Machine-learning estimates, not calculations

R-3m HgIn(11-20) on I4/mmm SrGa4(103) was studied in ML-r2SCAN+rVV10, where its interface separation energy equals 1.17 J/m2. Within ML-r2SCAN+rVV10, the RbLaS2(10-14)/NbFeSb(110) interface is found to have an interface separation energy of 1 J/m2. the ScPt(110)/KErTe2(10-11) interface was studied in ML-r2SCAN+rVV10 (remark: this method failed a lab check: work of separation), where its interface separation energy equals 0.81 J/m2. Co-terminated CoSi(111) covered by NiAl(110) was studied in ML-r2SCAN+rVV10 (remark: this method has passed no lab check, and failed one on pairs that react), where its work of interfacial separation per unit area equals 3 J/m2. Within ML-r2SCAN+rVV10, Sn-terminated Ti2SnC(0001) covered by Pt3Sn(111) (remark: this method has passed no lab check, and failed one on pairs that react) is found to have a work of interfacial separation per unit area of 2.55 J/m2. the NbRu(110)/hexagonal GaN(0001)B interface was studied in ML-r2SCAN+rVV10 (remark: this method failed a lab check: work of separation), where its interface separation energy equals 3.19 J/m2. Within ML-r2SCAN+rVV10, the cubic ZnS(111)B/Cs2SnCl6(111) interface is found to have an interface separation energy of 0.49 J/m2. Within ML-r2SCAN+rVV10, the BeO(0001)A/CdTe(111)A interface is found to have an interface separation energy of 0.52 J/m2. Within ML-r2SCAN+rVV10, the MgB2(10-10)/LaPd3(111) interface is found to have an interface separation energy of 3.25 J/m2. the Zr2Si(001)/Ta4N5(001) interface was studied in ML-r2SCAN+rVV10, where its interface separation energy equals 3.8 J/m2. the Ag3Sn(100)/PrB6(111) interface was studied in ML-r2SCAN+rVV10, where its interface separation energy equals 1.28 J/m2. the Ag(111)/Cr(100) interface was studied in ML-r2SCAN+rVV10, where its interface separation energy equals 2.22 J/m2.